Estimated by a model fitted to DFT

[surrogate r²SCAN+rVV10] Pm-3m HfIr3(100) on P4/mmm NbRu(110): work of separation = 6.73 J m⁻²
[surrogate r²SCAN+rVV10] Fm-3m PtSn2(110) covered by P-62m palladium silicide (10-10): work of separation = 2.24 J m⁻²
[surrogate r²SCAN+rVV10] R-3c alumina(01-12) covered by P-1 calcium pyrovanadate (101): work of separation = 1.3 J m⁻²
[surrogate r²SCAN+rVV10] F-43m aluminum arsenide (111)B covered by Im-3m tungsten(111) (remark: this method failed a lab check: work of separation): work of separation = 3.23 J m⁻²
[surrogate r²SCAN+rVV10] silver(111) deposited on B-terminated scandium diboride (11−21) (aluminium diboride type) (remark: this method has passed no lab check, and failed one on pairs that react): work of separation = 2.28 J m⁻²
[surrogate r²SCAN+rVV10] I-42d copper indium diselenide (110) covered by Im-3m molybdenum(110) (remark: this method failed a lab check: work of separation): work of separation = 2.44 J m⁻²
[surrogate r²SCAN+rVV10] Fm-3m Co2FeAl(100) covered by Pm-3m TmMg(100): work of separation = 3.64 J m⁻²
[surrogate r²SCAN+rVV10] Cu3Au(111) deposited on V-terminated SrVO3(001) (cubic perovskite type) (remark: this method has passed no lab check, and failed one on pairs that react): work of separation = 1.19 J m⁻²
[surrogate r²SCAN+rVV10] P2/c Lu2WO6(101) on Pca21 HfO2(110): work of separation = 2.48 J m⁻²
[surrogate r²SCAN+rVV10] R32 Ni3S2(10-11) on Fd-3m Pd13Te3(100): work of separation = 2.16 J m⁻²
[surrogate r²SCAN+rVV10] Pnma Ru2Si(100) on P63/mmc Tb(0001): work of separation = 4.64 J m⁻²
[surrogate r²SCAN+rVV10] F-43m InAs(111)A on R-3m Al4C3(0001): work of separation = 0.43 J m⁻²
[surrogate r²SCAN+rVV10] Pm-3m ErMg(110) covered by Fm-3m cobalt(110): work of separation = 3.36 J m⁻²
[surrogate r²SCAN+rVV10] I41md NbAs(101) on R-3m HgIn(10-14): work of separation = 1.81 J m⁻²
[surrogate r²SCAN+rVV10] I4/mmm Rb2HgO2(110) covered by Pnma dicobalt silicide (101) (remark: this method failed a lab check: work of separation): work of separation = 1.28 J m⁻²
[surrogate r²SCAN+rVV10] Fm-3m HoS(100) on Fd-3m HfMo2(111): work of separation = 2.52 J m⁻²
[surrogate r²SCAN+rVV10] P4/nmm lead chlorofluoride (001) covered by Fm-3m silver bromide (100): work of separation = 0.56 J m⁻²
[surrogate r²SCAN+rVV10] Immm Nb3B4(101) on P63/m Nb3Se4(10-10): work of separation = 2.16 J m⁻²
[surrogate r²SCAN+rVV10] C2/m Pt3Si(10-1) covered by Cmcm zirconium digermanide (010): work of separation = 3.35 J m⁻²
[surrogate r²SCAN+rVV10] P-3m1 SrMg2Sb2(0001) covered by P63/mmc gallium(II) sulfide (0001): work of separation = 0.3 J m⁻²
[surrogate r²SCAN+rVV10] P42/mnm tantalum dioxide (110) covered by Im-3m lithium(110): work of separation = 1.76 J m⁻²
[surrogate r²SCAN+rVV10] Cmcm niobium monoboride (001) covered by Pm-3m TmIn3(100): work of separation = 3.02 J m⁻²
[surrogate r²SCAN+rVV10] R-3m sodium azide (01-12) covered by P2/c yttrium tantalate (001): work of separation = 0.8 J m⁻²
[surrogate r²SCAN+rVV10] Fd-3m LuIr2(111) covered by Fm-3m calcium(111): work of separation = 2.95 J m⁻²